{"formula": "Mg4Al6O12S", "sg": "Imm2", "xc": "ML-DFT (r2SCAN)", "valence-band hole effective mass [m_e]": 9}
{"formula": "V₂Si₂O₇", "sg": "Fd3̄m", "xc": "ML-DFT (r2SCAN)", "valence-band hole effective mass [m_e]": 6}
{"formula": "NiP₂S₆", "sg": "Cm", "xc": "ML-r2SCAN+rVV10", "valence-band hole effective mass [m_e]": 1.7}
{"formula": "K₂Sr₂TcB₂O₈", "sg": "R3̄m", "xc": "ML-DFT (r2SCAN)", "valence-band hole effective mass [m_e]": 5}
{"formula": "InZr₃N₅ (indium zirconium nitride)", "sg": "R3̄", "xc": "ML-DFT (r2SCAN)", "valence-band hole effective mass [m_e]": 1.1}
{"formula": "K₃AlVCl₂F₉", "sg": "I4̄", "xc": "ML-DFT (r2SCAN)", "valence-band hole effective mass [m_e]": 15}
{"formula": "MgZn₂CdTe₄ (magnesium zinc cadmium telluride)", "sg": "Cmm2", "xc": "ML-r2SCAN+rVV10", "valence-band hole effective mass [m_e]": 0.6}
{"formula": "Ca3(BO3)2", "sg": "P-1", "xc": "ML-DFT (r2SCAN)", "valence-band hole effective mass [m_e]": 3}
{"formula": "BaSr₃Zn₂As₄ (barium strontium zinc arsenide)", "sg": "I4₁/amd", "xc": "ML-r2SCAN+rVV10", "valence-band hole effective mass [m_e]": 0.5}
{"formula": "Ba₃GaTa₂O₉ (barium gallium tantalum oxide)", "sg": "Cm", "xc": "ML-DFT (r2SCAN)", "valence-band hole effective mass [m_e]": 1.7}
{"formula": "Rb₃TaH₈ (rubidium tantalum hydride)", "sg": "Cm", "xc": "ML-DFT (r2SCAN)", "valence-band hole effective mass [m_e]": 9}
{"formula": "SrAlNbO₅ (strontium aluminum niobium oxide)", "sg": "C2/c", "xc": "ML-DFT (r2SCAN)", "valence-band hole effective mass [m_e]": 2.9}